Estimates for ideal, clean interfaces

We ran ML-predicted r2SCAN+rVV10 on a cubic Laves phase NdPt2 (110)/monoclinic YTaO4 (001) stack (remark: this method failed a lab check: work of separation) and found that its work of separation is 1.51 J/m².